Machine-learning estimates, not calculations

When the 1NN complex of the Bi_C substitutional defect with one Ti atom in place of a host Si atom in 4H-SiC [P63mc] is calculated with ML-predicted HSE06 (remark: shallow levels aren't counted), the E_C − ε(+2/+1) is 2.82 eV.
When a single Ge atom replacing C paired with an interstitial Fe atom at nearest-neighbour distance in C [Fd-3m] is calculated with estimated HSE06 (remark: shallow levels aren't counted), the energy of the +2/+1 transition below the conduction band bottom is 4.45 eV.
We ran surrogate HSE06 on substitutional Sr on the La site in the first coordination shell of Ga substituting for La in hexagonal La2O3 (remark: shallow levels aren't counted) and found that its charge transition level (0/-1) below the conduction band minimum is 4.57 eV.
We ran estimated HSE06 on S occupying one O site and an interstitial Mn atom on neighbouring sites in rock-salt MgO (remark: shallow levels aren't counted) and found that its transition level below conduction band (+2/+1) is 3.43 eV.